Surrogate-model predictions

compound; method; remark; work of separation [J/m²]
Y2C(0001)/rhombohedral GeTe(11-20) interface; ML-estimated r2SCAN+rVV10; this method failed a lab check: work of separation; 2.05
Fm-3m MnS(100) on Immm Li2PdO2(001); ML-estimated r2SCAN+rVV10; -; 1.01
ZrB2(10-11)/Ta2C(0001) interface; ML-estimated r2SCAN+rVV10; -; 4.65
Fd-3m YPt2(111) on P42/mnm TiO2(101); ML-estimated r2SCAN+rVV10; this method failed a lab check: work of separation; 3.29